ML estimates for materials that may not exist:

When Pd3Be on top of a-ZrO2 is calculated with ML-r²SCAN (remark: a learned potential made the glass), the unrelaxed work of separation is 1.6 J/m².